Compound; Space group; System; Method; Remark; Transition level above valence band (+1/0) [eV]
Ag₃AsSe₄; Pmn2₁, #31; antisite selenium on the arsenic sublattice; ML-HSE; further charges may be stable; 0.50